{"formula": "Si14H12BrCuN2O4", "sg": "C2/c", "xc": "ML-hybrid DFT (HSE06)", "estimated E_gap [eV]": 2.94}
{"formula": "MnSi4P5", "sg": "P1", "xc": "ML-DFT (r2SCAN)", "ε(0)": 23.6}
{"formula": "ZnO (zinc oxide)", "sg": "P6_3mc", "case": "aluminum substitutional on zinc, at the allowed chemical potentials that minimize its formation energy", "xc": "ML-r2SCAN with HSE06 band edges", "remark": "further charges may be stable", "midgap formation energy [eV]": -1.15}
{"formula": "Cs2In2H12RuC", "sg": "C2/m", "xc": "ML-DFT (r2SCAN)", "modulus of rigidity [GPa]": 5.9}
{"formula": "amorphous Si85Sc11Y4 oxynitride with 25% N", "xc": "ML-DFT (r2SCAN)", "remark": "a learned potential made the glass", "formation energy per atom [eV atom⁻¹]": -2.47}
{"formula": "amorphous SiO2/HfO2 with an oxide layer of 75% Li and 25% Ac", "xc": "ML-DFT (r2SCAN)", "remark": "a learned potential made the glass; this method failed a lab check; the HfO2 is largely crystalline", "V_th shift [V]": -0.837}
{"formula": "Ca3MgCr2Ir2O12", "sg": "P-1", "xc": "ML-DFT (r2SCAN)", "modulus of rigidity [GPa]": 84}
{"formula": "AlYAs2", "sg": "P-4m2", "case": "(112) surface", "xc": "ML-DFT (r2SCAN)", "ionization energy [eV]": 4.53}
{"formula": "Mg0.3125Zn0.6875O/Al0.3125Ga0.6875N heterostructure, (0001) orientation, at the in-plane lattice constant of GaN", "xc": "ML-HSE06+SOC", "remark": "this method failed a lab check", "barrier height for electrons going from Mg0.3125Zn0.6875O to Al0.3125Ga0.6875N [eV]": 0.29}
{"formula": "PdSb on Si(111), with segregated P", "xc": "ML-DFT (r2SCAN)", "areal energy density of the interface [J/m^2]": 0.31}
{"formula": "Tm(0001)/cubic GaN(110) interface", "xc": "ML-r2SCAN+rVV10 with HSE06 band edges", "remark": "this method failed a lab check; 4f levels left out", "Schottky barrier to the conduction band [eV]": 0.83}
{"formula": "a-HfSiO4 with a crystalline Nb3YN4 metal gate", "xc": "ML-DFT (r2SCAN)", "remark": "a learned potential made the glass; this method failed a lab check", "effective work function of the metal on the dielectric [eV]": 3.89}
{"formula": "Mo2SnZnV4", "sg": "R3", "case": "V/Sn site exchange, charge: 0", "xc": "ML-DFT (r2SCAN)", "site-exchange energy for two neighboring atoms [eV]": 0.46}
{"formula": "CaF2(110) covered by NaI(100)", "xc": "ML-r2SCAN+rVV10", "remark": "this method failed a lab check", "work of separation [J/m^2]": 0.38}
{"formula": "WCu2O4", "sg": "P4/mbm", "xc": "ML-r2SCAN and HSE06", "optical dielectric constant": 4.98}
{"formula": "Zn3Nb4Y2C3", "sg": "C2/c", "xc": "ML-DFT (r2SCAN)", "bare plasma frequency ω_pl [eV]": 2.11}
{"formula": "MgIn2Te4 (magnesium indium telluride)", "sg": "I-4", "case": "tellurium antisite on the indium site", "xc": "ML-r2SCAN with HSE06 band edges", "remark": "further charges may be stable", "(+1/0) donor level above the valence band [eV]": 0.80}
{"formula": "Hf2ZrNi3Si3", "sg": "P-6m2", "xc": "ML-DFT (r2SCAN)", "ΔE_f [eV atom⁻¹]": -0.88}
{"formula": "IrSn2F8", "sg": "C2/m", "xc": "ML-r2SCAN+U+rVV10", "effective mass (holes) [m_e]": 4.3}
{"formula": "TiTaGe", "sg": "P-62m", "xc": "ML-DFT (r2SCAN)", "bulk modulus K [GPa]": 177}
{"formula": "Mg4Nb2O9", "sg": "P213", "xc": "ML-G0W0 with spin-orbit coupling", "estimated E_gap [eV]": 6.23}
{"formula": "GeSiB5", "sg": "C2", "case": "(100) surface", "xc": "ML-DFT (r2SCAN)", "ionization energy [eV]": 4.79}
{"formula": "a-HfSiO4 with an Os3Hf metal gate", "xc": "ML-DFT (r2SCAN)", "remark": "a learned potential made the glass", "W_sep (unrelaxed) [J/m^2]": 2.08}
{"formula": "amorphous Al24As5S71", "xc": "ML-r2SCAN+D3", "remark": "a learned potential made the glass", "formation energy per atom [eV atom⁻¹]": -0.59}